However they are worded, all statements below give machine-learned estimates of the named method's results, not calculations or measurements. Some random noise has been added.

At the estimated HSE06 level, the Eb for neutral defects (energy released on pairing) for a substitutional hydrogen dopant next to a chlorine interstitial defect in germanium is 1.8 eV.
For the gallium-on-Si substitution at the interface of Si(100) with an overlayer of ZrGe$_2$ (C49) (remark: an idealized interface), the estimated r²SCAN best-site segregation energy (interface minus semiconductor interior) is -0.7 eV.
[estimated r²SCAN] The minimum segregation energy (interface minus semiconductor interior, at the most favourable site) for the Fe_i defect at the interface that Si(100) forms with a-Sn$_{0.6}$Zn$_{0.4}$O$_{1.6}$ (remark: an idealized interface; a learned potential made the glass) is -0.53 eV.
According to estimated r²SCAN+rVV10, the work of separation after relaxation for the Co(0001)/SiO$_2$(0001) (quartz structure) stack with an amount of sulfur equivalent to 1/2 ML between the layers (remark: this method failed a lab check: a work of adhesion's change between two substrates) equals 0.3 J m-2.
The estimated r²SCAN number for the interfacial work of separation of Ni(111) on Pt-ended PtCoO$_2$(0001) (delafossite structure) with 1.5e15 chlorine atoms per square centimetre where the two meet (remark: not checked against measurements) is about 1.3 J m-2.
For the Re(0001)/MoSi$_2$(001) (molybdenum disilicide structure) interface with sulfur at a dose of 1.3e15 cm^-2 (remark: this method has passed no lab check, and failed one on pairs that react), the work of adhesion (energy per area to part the interface into relaxed surfaces, leaving the impurity where the energy is lower) at the estimated r²SCAN+rVV10 level of theory is about 1.6 J m-2.
